Values estimated by a neural network for known or invented materials.

At the ML-DFT (r2SCAN) level, Ca2PdZn3Al4 in P-4m2, No. 115 shows a smallest intraband plasma frequency of 5.23 eV.

At the ML-DFT (r2SCAN) level, Y2Ge7 in P-3m1 shows a (ρλ)_max (worst transport axis) of 36.8 ×10⁻¹⁶ Ω m².

At the ML-DFT (r2SCAN) level, Ir4SnNb3 in R-3m shows a reflectance at 650 nm of 53.4 %.

According to ML-r2SCAN+rVV10, TmIrTe in F-43m has an elastic tensor component C44 of 57.8 GPa.

At the ML-DFT (r2SCAN) level, Ca2Sc2MnZn18Rh in Pmm2 shows a bulk/shear modulus ratio of 1.99.

At the ML-DFT (r2SCAN) level, Mn4N3 in Pm-3m, No. 221 shows a μ_0M_s of 0.004 T.

At the ML-r2SCAN shifted to the HSE06 gap level, K2BC3N3 in Fdd2, No. 43 shows a direct absorption onset at α = 1 μm⁻¹ of 3.28 eV.

According to ML-r2SCAN+rVV10, GaAsSe3S in P1 has a vibrational contribution to the free energy at 100 K of 26.2 meV atom⁻¹.